Estimated by a model fitted to DFT

I41/a CaZnF4(101) on R-3m RbNdSe2(10-14) by ML-estimated r2SCAN+rVV10 → work of interfacial separation 0.9 J m⁻²